Estimates, from a fitted model

Columns: ML-estimated band gap [eV]; ML-estimated Debye temperature Θ_D [K]; ML-estimated ΔH_f [eV atom⁻¹]
PbS2O6 | 4.85, 245, -1.43
Os2Sr2O7 | 0.22, 402, -2.01
TlCaN3O6 (R3) | 3.04, 248, -0.86
Sb0.5Bi0.5SeI | 1.42, 132, -0.32
Zn2GaNaS4 | 3.50, 304, -1.09
Mg2SnSe4 | 1.77, 243, -1.01
Ge0.01Ba0.99Se | 3.48, 205, -2.30
Ni3Li8K6Te2O16 | 2.95, 411, -1.81
Na0.95Cu0.05YbS2 | 2.54, 283, -1.96
Ba0.1Sr0.9Er2NiTe5 (Immm) | 0.49, 185, -1.32
Eu2ZnSe3 | 2.14, 213, -1.80
CaS0.05Se0.95 | 4.00, 327, -2.31
RbScTe2S6 | 1.82, 193, -0.80
Ca3BO3P | 3.20, 496, -2.66
La3Rb3P4S16 | 3.46, 225, -1.35
Na3Nd0.75Sc0.25Br6 | 4.34, 168, -1.95